Output of a DFT surrogate for possibly hypothetical materials (not calculations):

La3YTa4Po8O36 (Cm) | ML-HSE | estimated bandgap energy 2.4 eV
YCu4Zn8 (100) (I4/mmm) | ML-r²SCAN | work function 4.2 eV
Sr2Hf6O13 (C2/m), neutral missing O atom (VO), at the O-rich extreme | ML-r2SCAN+U | E_f 6.5 eV
CuTiTeO6 (P42nm), at 300 kelvin | ML-r2SCAN+U | isotopically pure lattice thermal conductivity 9 W/(m K)
a-Fe60Hf16Ta16Si8 | ML-r²SCAN (remark: a learned potential made the glass) | mass density (ρ) 10.9 g cm⁻³
amorphous La49Si43Y8 oxynitride with 21% N | an ML model of a learned potential | mass density (ρ) 4.9 g cm⁻³
chalcopyrite ZnSiSb2, Si interstitial (Si_i) | ML-r2SCAN with HSE06 band edges (remark: further charges may be stable) | (-1/0) CTL above the VBM 0.8 eV
Li4ZnTi8V4N17 (I4/m) | ML-r²SCAN | enthalpy of formation -1.4 eV per atom
antiferroelectric PbZrO3(001)/trigonal ZrS2(0001) heterointerface | ML-r2SCAN+rVV10 with HSE06 band edges | VBO (PbZrO3 relative to ZrS2) 0.8 eV
non-crystalline 39.9P2O5-60.1HfO2 (mol%) | ML-r2SCAN with HSE06's shift (remark: a learned potential made the glass; this method failed a lab check) | estimated Tauc optical gap 6.4 eV
K2UZrN4 (P2/m) | ML-r²SCAN | effective mass of a hole (m*h) 1.0 mₑ
Na6CoBr8 (R-3m) | ML-r2SCAN+U+rVV10 | effective mass of electrons 34 mₑ
Li3CoFeS4 (Cm) | ML-r²SCAN | estimated bandgap energy 0.7 eV
Ca2ZnWO6 (P21/c), O vacancy (v_O) diffusion, ion charge: -2, path: the easiest | ML-HSE06 on a learned potential's paths | diffusion energy barrier 1.1 eV
TlMg2Cl5 (I4/mcm), (101) surface | an ML model of the study of adsorption in HSE06 (starting from r2SCAN+rVV10's structures) | adsorption energy E_ads of CO calculated with the HSE06 hybrid functional -0.1 eV
antimony trioxide (P-3m1) | ML-r²SCAN | effective mass of a hole (m*h) 1.1 mₑ